{"compound": "orthorhombic Y₃LiSe₄", "space_group": "#65", "method": "ML-r2SCAN", "bulk resistivity at room temperature [μΩ-cm]": 36.2}
{"compound": "hexagonal Co₁₂Zr₂Si₇", "space_group": "#174", "method": "ML-PBEsol", "bulk resistivity at room temperature [μΩ-cm]": 110}
{"compound": "tetragonal Ni₃Zr", "space_group": "#119", "method": "ML-PBEsol + SOC", "bulk resistivity at room temperature [μΩ-cm]": 21.4}
{"compound": "Fe3Rh", "space_group": "Pm-3n", "method": "ML-r2SCAN", "bulk resistivity at room temperature [μΩ-cm]": 8.0}
{"compound": "hexagonal Ag₃₁Ga₃Sr₆Ba₃", "space_group": "#189", "method": "ML-r2SCAN", "bulk resistivity at room temperature [μΩ-cm]": 27.9}
{"compound": "La2Ta2CoN5", "space_group": "P6322", "method": "ML-PBEsol", "bulk resistivity at room temperature [μΩ-cm]": 87}
{"compound": "rhombohedral IrNi₃", "space_group": "#166", "method": "ML-PBEsol", "bulk resistivity at room temperature [μΩ-cm]": 8.0}
{"compound": "rhombohedral VCaO₃", "space_group": "#167", "method": "ML-PBEsol + SOC", "bulk resistivity at room temperature [μΩ-cm]": 41.7}
{"compound": "Sc2SnGe3O", "space_group": "P63/mmc", "method": "ML-PBEsol + SOC", "bulk resistivity at room temperature [μΩ-cm]": 39.1}
{"compound": "tetragonal Pt₂MnMo", "space_group": "#123", "method": "ML-r2SCAN", "bulk resistivity at room temperature [μΩ-cm]": 16.1}
{"compound": "tetragonal V₄Zr₈HfC₆N₂", "space_group": "#123", "method": "ML-r2SCAN", "bulk resistivity at room temperature [μΩ-cm]": 32.2}
{"compound": "SrCu2Mn2", "space_group": "I4/mmm", "method": "ML-r2SCAN", "bulk resistivity at room temperature [μΩ-cm]": 35.2}
{"compound": "orthorhombic AlLaTe", "space_group": "#71", "method": "ML-r2SCAN", "bulk resistivity at room temperature [μΩ-cm]": 54}
{"compound": "orthorhombic Rh₄ScLa₂As₃", "space_group": "#58", "method": "ML-r2SCAN", "bulk resistivity at room temperature [μΩ-cm]": 115}
{"compound": "orthorhombic Al₃Ta₃La₂S₁₂", "space_group": "#44", "method": "ML-r2SCAN", "bulk resistivity at room temperature [μΩ-cm]": 134}
{"compound": "hexagonal Ir₃Cr₂N", "space_group": "#187", "method": "ML-r2SCAN", "bulk resistivity at room temperature [μΩ-cm]": 16.6}
{"compound": "orthorhombic Sc₄NTe₃", "space_group": "#65", "method": "ML-r2SCAN", "bulk resistivity at room temperature [μΩ-cm]": 76}
{"compound": "AcSc12Ge11", "space_group": "P3m1", "method": "ML-r2SCAN", "bulk resistivity at room temperature [μΩ-cm]": 109}
{"compound": "Er3Pd7P4", "space_group": "C2/m", "method": "ML-r2SCAN", "bulk resistivity at room temperature [μΩ-cm]": 84}
{"compound": "orthorhombic HgCo₃", "space_group": "#69", "method": "ML-PBEsol + SOC", "bulk resistivity at room temperature [μΩ-cm]": 9.1}
{"compound": "DyPtAl3", "space_group": "I4mm", "method": "ML-r2SCAN", "bulk resistivity at room temperature [μΩ-cm]": 15.0}
{"compound": "orthorhombic ZrGeWN₄", "space_group": "#71", "method": "ML-r2SCAN", "bulk resistivity at room temperature [μΩ-cm]": 52}
{"compound": "trigonal Mg₆Ca₁₂GeAs₆N₂", "space_group": "#164", "method": "ML-r2SCAN", "bulk resistivity at room temperature [μΩ-cm]": 58}
{"compound": "Mn7Ga9", "space_group": "I4/mmm", "method": "ML-PBEsol", "bulk resistivity at room temperature [μΩ-cm]": 41.3}
{"compound": "Ca5Zn3", "space_group": "P4/mmm", "method": "ML-PBEsol", "bulk resistivity at room temperature [μΩ-cm]": 19.2}
{"compound": "trigonal Mo₂₁Ag₄Fe₃H₈N₂₈", "space_group": "#156", "method": "ML-r2SCAN", "bulk resistivity at room temperature [μΩ-cm]": 59}
{"compound": "trigonal GaTi₂AsSe₂", "space_group": "#156", "method": "ML-r2SCAN", "bulk resistivity at room temperature [μΩ-cm]": 74}
{"compound": "SmAlGe", "space_group": "P4/nmm", "method": "ML-PBEsol", "bulk resistivity at room temperature [μΩ-cm]": 25.7}
{"compound": "orthorhombic Pt₉In₈Ca₂Sr₃", "space_group": "#34", "method": "ML-r2SCAN", "bulk resistivity at room temperature [μΩ-cm]": 33.0}
{"compound": "hexagonal Ta₄AgS₈", "space_group": "#186", "method": "ML-PBEsol + SOC", "bulk resistivity at room temperature [μΩ-cm]": 151}
{"compound": "rhombohedral GaCo₃Mg₂", "space_group": "#166", "method": "ML-r2SCAN", "bulk resistivity at room temperature [μΩ-cm]": 15.8}
{"compound": "NpCuSb2", "space_group": "P4/nmm", "method": "ML-r2SCAN", "bulk resistivity at room temperature [μΩ-cm]": 35.2}